# A fitted model's guesses for materials that may not exist (not calculations)

When a neutral N vacancy in Mo4SiN3 (C2/m) (N-rich) is calculated with ML-r2SCAN, the formation enthalpy is 0.72 eV.